monoclinic GaH8N4P12 [C2/c] by ML-r2SCAN+rVV10 shifted to the HSE06 gap -> predicted excess of the optical onset over the energy gap 0.144 eV
Pmmn CuTe(001) on R-3m BaGeF6(11-20) by ML-r2SCAN+rVV10 -> d_min (film–substrate) 3.08 Å
Sr3SiO5(101) on cubic HfO2(110), coincidence cell 2 by ML-r2SCAN+rVV10 with HSE06 band edges -> Ec(Sr3SiO5) - Ec(HfO2) 0.51 eV
BaRh13 [Fm-3c] by ML-r2SCAN meta-GGA -> phonon free energy at 1000 K -407 meV/atom
rhombohedral BaCaNiZn [R3m] by ML-r2SCAN+rVV10 -> bulk modulus B 24 GPa
cubic CoMg3NiV [F-43m] by ML-r2SCAN meta-GGA -> interband contribution to ε2 at 1.5 eV 34.4
Ca3RuCu2 [Pnma] by ML-r2SCAN meta-GGA -> density of states at the Fermi level 0.532 per eV per atom
cubic Cl6NaRb2Tl [Fm-3m] by ML-r2SCAN+rVV10 -> predicted fundamental gap including spin–orbit effects 2.43 eV
monoclinic Ge3PtSr3 [C2/m] by ML-r2SCAN meta-GGA -> largest phonon band gap 10 1/cm
rhombohedral AlTe6YZn3 [R3m] by ML-r2SCAN meta-GGA -> hole polaron effective mass 0.72 mₑ
rhombohedral LiP2Pa [R-3m] by ML-r2SCAN+rVV10 -> electron effective mass me* along the c direction 2.13 mₑ
HfMgAg2 [P4/mmm] by ML-r2SCAN meta-GGA -> mass density 9.3 g/cm³
hexagonal CaNaP [P63mc] by ML-r2SCAN+rVV10 shifted to the HSE06 gap -> real part of the refractive index for E ∥ c at 589 nm 2.89
orthorhombic Ga2GePtSr [Imm2] by ML-r2SCAN meta-GGA -> λ_dip (reflectance) 661 nm
monoclinic Ag2Cl2ITl [P21/m] by ML-r2SCAN+rVV10 -> predicted minimum direct band gap 2.58 eV
monoclinic AlC2Nb2SnTi2 [C2] by ML-r2SCAN meta-GGA -> imaginary part of the dielectric function at 633 nm 17.8